Machine-learning estimates, not calculations

ML-HSE06 gives O on Hf's site next to Te on O's site in monoclinic HfO2 (space group P21/c) (remark: shallow levels aren't counted) a transition level above valence band (-1/-2) of 3.34 eV.